| crystal | space group | system | method | remark | result |
|---|---|---|---|---|---|
| Al₅Sb₂PSe₃ | Pmm2 | - | ML-r²SCAN | without LO-TO splitting | highest zone-center phonon 442 cm⁻¹ |
| LuNbO4 | I41/a | Er on Lu's site, in the growth that favours it most | ML-r2SCAN with HSE06 band edges | further charges may be stable | formation energy with Fermi level in mid gap -0.01 eV |
| amorphous GeAsSeS (atomic ratio Ge:As:Se:S = 28:12:48:12) | - | - | an ML model of a learned potential | - | density 3.99 g/cm³ |
| ScGe/ZnO(101̄0) Schottky contact | - | - | ML-r²SCAN | - | interface energy -3.52 J/m² |
| V3Pt | Pm-3n | V migration by the interstitial mechanism, path: the easiest | ML-r2SCAN on a learned potential's paths | - | migration barrier 0.25 eV |
| Cu₂MgIn₂S₅ | Cm | - | ML-HSE06 | - | predicted band gap 1.28 eV |
| Y₂Pt₄CuAs₃ | P4̄m2 | - | ML-r²SCAN | - | formation energy -0.86 eV per atom |
| AgMg(110) on Pt2Si(101) (ThH2 structure) | - | - | ML-r2SCAN+rVV10 | this method failed a lab check | work of separation 2.49 J/m² |